The ML-estimated bandgap shown by Dy1 Na1 Se4 Te1 Yb2 is 1.56 eV. VGe0.0176C0.8624 displays an ML-estimated modulus of elasticity of 370 gigapascals.